tetragonal Sr2PdTi8 in P4/mmm, tetragonal by ML-r2SCAN meta-GGA -> second-order elastic constant C33 97 GPa
tetragonal YGe7Au2 in I4/mmm, tetragonal by ML-r2SCAN meta-GGA -> second-order elastic constant C33 120 GPa
orthorhombic Ba2Ca8La6Sm4YMg3 in Amm2, orthorhombic by ML-r2SCAN meta-GGA -> second-order elastic constant C33 40 GPa
YThMg2Ir3Ru in P4mm by ML-r2SCAN meta-GGA -> second-order elastic constant C33 180 GPa
Ca4NbAg3 in I4/mmm by ML-r2SCAN meta-GGA -> second-order elastic constant C33 62 GPa
triclinic RaCa2CuF8 in P-1, triclinic by ML-r2SCAN meta-GGA -> second-order elastic constant C33 86 GPa
tetragonal ZrFe2Ir in P4/mmm, tetragonal by ML-r2SCAN meta-GGA -> second-order elastic constant C33 252 GPa
orthorhombic Rb2Nd2PbS5 in Pnma, orthorhombic by ML-r2SCAN+rVV10 -> second-order elastic constant C33 69 GPa
La8AuGe5 in I-4 by ML-r2SCAN meta-GGA -> second-order elastic constant C33 87 GPa
tetragonal Co4CuAl5 in P4/mmm, tetragonal by ML-r2SCAN meta-GGA -> second-order elastic constant C33 259 GPa
tetragonal Mg4AuZn2 in I4/mmm, tetragonal by ML-r2SCAN meta-GGA -> second-order elastic constant C33 85 GPa
orthorhombic LaSiF in Cmcm, orthorhombic by ML-r2SCAN meta-GGA -> second-order elastic constant C33 172 GPa
trigonal Nb10Ge6C in P-31m, trigonal by ML-r2SCAN meta-GGA -> second-order elastic constant C33 350 GPa
tetragonal Y3Te15Pt5Pb3 in P4mm, tetragonal by ML-r2SCAN meta-GGA -> second-order elastic constant C33 79 GPa
trigonal Ce2CH2 in P-3m1, trigonal by ML-r2SCAN meta-GGA -> second-order elastic constant C33 125 GPa
orthorhombic Yb3Al2Fe4 in C222, orthorhombic by ML-r2SCAN meta-GGA -> second-order elastic constant C33 113 GPa
hexagonal Lu2Ge3O9 in P63/m, hexagonal by ML-r2SCAN meta-GGA -> second-order elastic constant C33 167 GPa
orthorhombic LiTiO(AsO4) in Pnma, orthorhombic by ML-r2SCAN meta-GGA -> second-order elastic constant C33 172 GPa
orthorhombic SrIrZn2 in Cmcm, orthorhombic by ML-r2SCAN meta-GGA -> second-order elastic constant C33 80 GPa
tetragonal ScCoAl4Si2 in P4/mmm, tetragonal by ML-r2SCAN meta-GGA -> second-order elastic constant C33 200 GPa
CeAu2Ga2 in P4/nmm by ML-r2SCAN meta-GGA -> second-order elastic constant C33 140 GPa
La2Rh3CuGa4 in P-4m2 by ML-r2SCAN meta-GGA -> second-order elastic constant C33 136 GPa
tetragonal AgRh4S2Se in P4/mmm, tetragonal by ML-r2SCAN meta-GGA -> second-order elastic constant C33 208 GPa
tetragonal BaCu2Sn7 in I4/mmm, tetragonal by ML-r2SCAN meta-GGA -> second-order elastic constant C33 76 GPa